Surrogate-model predictions

monoclinic HfO2, Mo on Hf's site next to Y on Hf's site | ML-estimated HSE06 | binding energy of the -1 complex 0.06 eV
alpha-Al2O3 (R-3c), Sb on Al's site next to Y on Al's site | ML-estimated HSE06 | neutral-state association energy 0.25 eV